Estimated by a model fitted to DFT

According to ML-estimated HSE06, Ti on Hf's site next to interstitial Co in monoclinic HfO2 has a binding energy (positive if they attract) (Fermi level at the host's own trapped hole's level) of 0.28 eV.